Estimates from a network trained on simulations for known or invented materials

When zinc-blende AlSb(111)A on a trigonal SiO2(01-11) substrate is calculated with ML-r²SCAN+rVV10, the smallest cross-interface atomic separation is 1.73 Å.
We ran ML-r²SCAN+rVV10 on bcc Nb(100) on a chalcopyrite CuBS2(110) substrate and found that its smallest cross-interface atomic separation is 2.32 Å.
When fergusonite PrNbO4(110) on a rhombohedral KPrO2(0001) substrate is calculated with ML-r²SCAN+rVV10, the smallest cross-interface atomic separation is 2.33 Å.
We ran ML-r²SCAN+rVV10 on tetragonal CoPt(101) on a fcc Pd(111) substrate and found that its smallest cross-interface atomic separation is 2.58 Å.
When Im-3m Mo(110) on Cmcm CaPtO3(010) is calculated with ML-r²SCAN+rVV10, the smallest cross-interface atomic separation is 1.98 Å.
We ran ML-r²SCAN+rVV10 on rock-salt ThSe(100) on a bcc W(100) substrate, lattice match 4 and found that its smallest cross-interface atomic separation is 2.60 Å.
We ran ML-r²SCAN+rVV10 on hexagonal Mg(10-11) on a cubic CaSe(100) substrate and found that its smallest cross-interface atomic separation is 2.77 Å.
When cubic BAs(110) on a L12 CuAu3(111) substrate is calculated with ML-r²SCAN+rVV10, the smallest cross-interface atomic separation is 2.12 Å.
When Pbam Ru5Si3(010) on P42/nmc ZrO2(101) is calculated with ML-r²SCAN+rVV10, the smallest cross-interface atomic separation is 1.80 Å.
When tetragonal CuAl2(110) on a hexagonal MgTe(11-20) substrate is calculated with ML-r²SCAN+rVV10, the smallest cross-interface atomic separation is 2.63 Å.
When P4/mbm Hf3Si2(110) on R-3m Sb2Te3(0001) is calculated with ML-r²SCAN+rVV10, the smallest cross-interface atomic separation is 2.68 Å.
When tetragonal Mo5Si3(110) on a cubic HfO2(111) substrate is calculated with ML-r²SCAN+rVV10, the smallest cross-interface atomic separation is 2.01 Å.
When tetragonal NbAs(001) on a tetragonal BaO2(001) substrate is calculated with ML-r²SCAN+rVV10, the smallest cross-interface atomic separation is 1.93 Å.
We ran ML-r²SCAN+rVV10 on hexagonal MoSe2(0001) on a rhombohedral ZnGeO3(0001) substrate and found that its smallest cross-interface atomic separation is 2.83 Å.
When orthorhombic OsAs2(101) on a tetragonal CuAlSe2(101) substrate is calculated with ML-r²SCAN+rVV10, the smallest cross-interface atomic separation is 2.39 Å.
We ran ML-r²SCAN+rVV10 on antiperovskite Ti3AlN(111) on a rock-salt MgO(100) substrate and found that its smallest cross-interface atomic separation is 2.07 Å.